Estimates, from a fitted model

# ML-estimated hardness [GPa]; ML-estimated thermal conductivity [W/(m K)]
tin ditelluride = 0.92 1.66
vanadium germanide V3Ge2 = 7.2 5.4
aluminum cobalt copper silicide AlCoCuSi = 8.3 21.3
Lu-Ga compound Lu3Ga = 2.68 9.5
Sc2SiIr2Pd4 = 6.5 12.4
titanium copper indium carbide Ti3Cu0.82In0.18C2 = 6.9 18.1
titanium vanadium carbide Ti0.5V0.5C (Fm-3m, No. 225) = 33.5 31.9
Eu-Al-Cu compound EuAl2Cu2 = 4.13 34.1
terbium iron silicide TbFe2Si2 (I4/mmm, No. 139) = 6.8 13.8
Zr7Si0.7Ge9.3 = 7.3 11.1
La-Co compound La2Co17 = 4.62 16.7
cesium gadolinium chloride CsGdCl4 (I41/a, No. 88) = 0.86 1.05
Al3Cu7Ni6Ag6 = 3.69 92
molybdenum arsenide MoAs4 = 6.4 7.0
FeIO = 3.20 4.35
yttrium germanide Y3Ge5 (P6/mmm, No. 191) = 4.19 8.8
Zn2GeS4 = 3.51 3.53
potassium tungsten oxide K4WO5 (P-1, No. 2) = 2.02 1.49
Pr2Ge2S7 (Fd-3m, No. 227) = 3.23 1.04
B2W3 = 26.1 35.5
hafnium niobium nitride Hf0.74Nb0.26N2 = 19.3 8.0
Ga-Fe compound Ga0.97Fe0.03 = 2.86 29.1
Pt-Rh compound Pt2.59Rh1.41 (Fm-3m, No. 225) = 0.81 87
Ta-Ga-Zr compound TaGaZr = 8.1 14.4
praseodymium yttrium hafnium oxide Pr1.88Y0.12Hf2O7 = 12.5 1.80
Ta-Cu-Ga compound TaCu2Ga3 = 4.30 28.5
BaMg(SiO3)2 = 7.1 2.54
cadmium zinc selenide Cd0.97Zn0.03Se = 0.84 4.90
Mn2B4Cl = 12.8 17.4
N6P = 1.93 6.0
Cu-Ag compound Cu2Ag11 = 1.50 359
MgBW = 12.5 31.4